Estimates for ideal, clean interfaces

ML-r2SCAN+rVV10 predicts that Fm-3m CeO2(110) on Pnma BaCO3(001) has a W_sep of 1.07 J/m².

ML-r2SCAN+rVV10 predicts that rutile IrO2(110) covered by fluorite-type NiSi2(111) has a W_sep of 3.28 J/m².

ML-r2SCAN+rVV10 gives L12 VIr3(100) covered by fcc Co(111) a W_sep of 5.39 J/m².

ML-r2SCAN+rVV10 gives rutile RuO2(100) covered by orthorhombic SrSn(001) a W_sep of 2.15 J/m².

ML-r2SCAN+rVV10 predicts that P42/mnm TiO2(100) on P-3m1 Ho2O2Se(01-11) has a W_sep of 0.89 J/m².

ML-r2SCAN+rVV10 gives a film of Sc(0001) on TaN-terminated tungsten carbide-structured TaN(10−11) (remark: this method has passed no lab check, and failed one on pairs that react) a W_sep of 4.17 J/m².

ML-r2SCAN+rVV10 gives a film of CoAl(110) on MgF2(110) (remark: this method failed a lab check: a work of adhesion's change between two substrates) a W_sep of 0.62 J/m².

ML-r2SCAN+rVV10 gives trigonal Pr2O2S(0001) covered by monoclinic TaSe3(001) (remark: this method failed a lab check: work of separation) a W_sep of 0.66 J/m².

ML-r2SCAN+rVV10 predicts that P-31c Ti6O(0001) on Pm-3m YbHg(100) has a W_sep of 2.91 J/m².

ML-r2SCAN+rVV10 predicts that orthorhombic Ag3AsS4(010) covered by cubic Nb3Sn(111) (remark: this method failed a lab check: work of separation) has a W_sep of 3.19 J/m².

ML-r2SCAN+rVV10 gives half-Heusler LiAlGe(110) covered by orthorhombic LaInO3(100) a W_sep of 2.07 J/m².

ML-r2SCAN+rVV10 gives tetragonal CdSnP2(100) covered by pyrite-type RuSe2(100) a W_sep of 1.18 J/m².

ML-r2SCAN+rVV10 gives hexagonal Hf(10-10) covered by cubic TaC(100) a W_sep of 4.13 J/m².

ML-r2SCAN+rVV10 predicts that orthorhombic Sr2PdO3(001) covered by TiO2(101) (I41/amd) has a W_sep of 1.07 J/m².

ML-r2SCAN+rVV10 predicts that I41/amd Sn(110) on I4/mmm Sm2O2Te(101) (remark: this method failed a lab check: work of separation) has a W_sep of 0.76 J/m².

ML-r2SCAN+rVV10 gives P63/mmc Ru(10-10) on P63/mmc Co(0001) a W_sep of 4.85 J/m².

ML-r2SCAN+rVV10 gives rock-salt LiF(100) covered by tetragonal Ta2Ni(211) (remark: this method failed a lab check: work of separation) a W_sep of 0.67 J/m².

ML-r2SCAN+rVV10 gives cubic Rb2PtCl6(100) covered by tetragonal ZnSnAs2(110) a W_sep of 0.22 J/m².

ML-r2SCAN+rVV10 gives tetragonal CuGaSe2(101) covered by trigonal Ta2C(01-11) (remark: this method failed a lab check: work of separation) a W_sep of 1.85 J/m².

ML-r2SCAN+rVV10 gives CsCl-type TlCl(110) covered by orthorhombic Sr2SnS4(100) a W_sep of 0.5 J/m².

ML-r2SCAN+rVV10 predicts that R-3m As(0001) on P63/mmc AlTi4N3(0001) has a W_sep of 2.89 J/m².

ML-r2SCAN+rVV10 predicts that hexagonal Sc5Ge3(0001) covered by MAX-phase Ti2GaN(0001) has a W_sep of 3.56 J/m².

ML-r2SCAN+rVV10 gives trigonal SrMg2N2(10-11) covered by fcc Rh(111) (remark: this method failed a lab check: work of separation) a W_sep of 1.78 J/m².

ML-r2SCAN+rVV10 predicts that a film of Nb(110) on LaInO3(100) (remark: this method failed a lab check: a work of adhesion's change between two substrates) has a W_sep of 3 J/m².